These calculated values have been blurred a little, so none is exact

## GaN (gallium(III) nitride), Ge-on-Ga substitution adjacent to a Zn-on-Ga substitution
approximate HSE06 results
binding energy (positive if they attract) (Ge_Ga(+1) + Zn_Ga(-1) → Ge_Ga–Zn_Ga(0)): 0.22 eV

## C (carbon) (Fd-3m, No. 227), substitutional Be impurity adjacent to a substitutional Si impurity
approximate HSE06 results
binding energy (positive if they attract) (Fermi level at mid-gap): 1.07 eV